# Estimates from a network trained on simulations (not simulated directly)

the Na2PtO2(001) (Immm)/InSe(0001) (P-6m2) interface was studied in ML-r²SCAN+rVV10 (remark: this method failed a lab check), where its ideal work of separation equals 0.40 J/m^2.

Pm-3m CoAl(100) on Pbcn CaNb2O6(100) was studied in ML-r²SCAN+rVV10 (remark: this method failed a lab check), where its ideal work of separation equals 1.33 J/m^2.

Within ML-r²SCAN+rVV10, the MgPd(100) (Pm-3m)/AgCd2GaS4(100) (Pmn2_1) interface (remark: this method failed a lab check) is found to have an ideal work of separation of 1.63 J/m^2.

Within ML-r²SCAN+rVV10, the ErMg(110) (Pm-3m)/Nb3Si(100) (P4_2/n) interface (remark: this method failed a lab check) is found to have an ideal work of separation of 2.93 J/m^2.

the HfS2(0001) (P-3m1)/Bi2GeTe4(0001) (R-3m) interface was studied in ML-r²SCAN+rVV10 (remark: this method failed a lab check), where its ideal work of separation equals 0.24 J/m^2.

Within ML-r²SCAN+rVV10, Fm-3m Cu(100) on Pnma SrH2(100) (remark: this method failed a lab check) is found to have an ideal work of separation of 1.53 J/m^2.

Within ML-r²SCAN+rVV10, P-3m1 Sm2O2Se(01-11) on Fdd2 Au2O3(010) (remark: this method failed a lab check) is found to have an ideal work of separation of 1.88 J/m^2.

the RbSmS2(10-14) (R-3m)/Cr2AlC(0001) (P6_3/mmc) interface was studied in ML-r²SCAN+rVV10 (remark: this method failed a lab check), where its ideal work of separation equals 1.77 J/m^2.

Within ML-r²SCAN+rVV10, the RbNdSe2(10-14) (R-3m)/Ti3AlN(111) (Pm-3m) interface (remark: this method failed a lab check) is found to have an ideal work of separation of 1.54 J/m^2.

the WSi2(110) (I4/mmm)/BP(110) (F-43m) interface, lattice match 2 was studied in ML-r²SCAN+rVV10 (remark: this method failed a lab check), where its ideal work of separation equals 2.50 J/m^2.

Within ML-r²SCAN+rVV10, the ScB12(110) (Fm-3m)/Ca3SnO(100) (Pm-3m) interface (remark: this method failed a lab check) is found to have an ideal work of separation of 2.07 J/m^2.

Within ML-r²SCAN+rVV10, the TaO2(100) (P4_2/mnm)/CaMoO4(001) (I4_1/a) interface (remark: this method failed a lab check) is found to have an ideal work of separation of 1.42 J/m^2.

Within ML-r²SCAN+rVV10, the Li(100) (Im-3m)/Nb2O5(100) (C2/c) interface (remark: this method failed a lab check) is found to have an ideal work of separation of 2.39 J/m^2.

Within ML-r²SCAN+rVV10, the MgB4(100) (Pnma)/K2Pt(111) (Fm-3m) interface (remark: this method failed a lab check) is found to have an ideal work of separation of 1.06 J/m^2.

Within ML-r²SCAN+rVV10, the VIr3(100) (Pm-3m)/HfO2(100) (Pca2_1) interface (remark: this method failed a lab check) is found to have an ideal work of separation of 2.95 J/m^2.

Within ML-r²SCAN+rVV10, R-3m Cs2O(0001) on P63mc CdSe(10-10) (remark: this method failed a lab check) is found to have an ideal work of separation of 0.36 J/m^2.

Within ML-r²SCAN+rVV10, the ZrRu(100) (Pm-3m)/PbS(100) (Fm-3m) interface (remark: this method failed a lab check) is found to have an ideal work of separation of 2.71 J/m^2.

the BaI2(100) (Pnma)/KF(100) (Fm-3m) interface was studied in ML-r²SCAN+rVV10 (remark: this method failed a lab check), where its ideal work of separation equals 0.12 J/m^2.

P-3m1 ZrTe2(0001) on P63mc ZnO(10-10) was studied in ML-r²SCAN+rVV10 (remark: this method failed a lab check), where its ideal work of separation equals 0.46 J/m^2.

the TaN(100) (Fm-3m)/SrCN2(11-20) (R-3m) interface, lattice match 3 was studied in ML-r²SCAN+rVV10 (remark: this method failed a lab check), where its ideal work of separation equals 0.94 J/m^2.

Within ML-r²SCAN+rVV10, Fm-3m LaP(100) on P-4m2 Ga2AsP(001) [zincblende (100)] (remark: this method failed a lab check) is found to have an ideal work of separation of 1.11 J/m^2.

the MgTe2(110) (Pa-3)/ZrO2(110) (Fm-3m) interface, lattice match 2 was studied in ML-r²SCAN+rVV10 (remark: this method failed a lab check), where its ideal work of separation equals 1.00 J/m^2.

the InN(10-10) (P6_3mc)/NbPd3(112) (I4/mmm) interface was studied in ML-r²SCAN+rVV10 (remark: this method failed a lab check), where its ideal work of separation equals 2.93 J/m^2.

Within ML-r²SCAN+rVV10, the BaSnO3(110) (Pm-3m)/BaO(100) (Fm-3m) interface (remark: this method failed a lab check) is found to have an ideal work of separation of 0.66 J/m^2.

the V3Si(110) (Pm-3n)/InTaO4(010) (P2/c) interface was studied in ML-r²SCAN+rVV10 (remark: this method failed a lab check), where its ideal work of separation equals 3.28 J/m^2.

Imma NiFe2O4(100) [spinel (110)] on Fm-3m K2Te(111) was studied in ML-r²SCAN+rVV10 (remark: this method failed a lab check), where its ideal work of separation equals 0.77 J/m^2.

I4/m Ga2Te5(101) on P21/c GeS2(001) was studied in ML-r²SCAN+rVV10 (remark: this method failed a lab check), where its ideal work of separation equals 0.18 J/m^2.

Within ML-r²SCAN+rVV10, the LuNbO4(110) (C2/c)/MgF2(110) (P4_2/mnm) interface (remark: this method failed a lab check) is found to have an ideal work of separation of 0.97 J/m^2.

the VNi3(001) (I4/mmm)/AlN(10-10) (P6_3mc) interface was studied in ML-r²SCAN+rVV10 (remark: this method failed a lab check), where its ideal work of separation equals 3.10 J/m^2.

P63/mmc Ti(10-11) on I4/mcm Zr2Si(101) was studied in ML-r²SCAN+rVV10 (remark: this method failed a lab check), where its ideal work of separation equals 3.79 J/m^2.

Within ML-r²SCAN+rVV10, the YAlO3(001) (Pnma)/Bi2O2Te(101) (I4/mmm) interface (remark: this method failed a lab check) is found to have an ideal work of separation of 0.88 J/m^2.

the TaTe4(110) (P4/mcc)/MgO(100) (Fm-3m) interface was studied in ML-r²SCAN+rVV10 (remark: this method failed a lab check), where its ideal work of separation equals 0.32 J/m^2.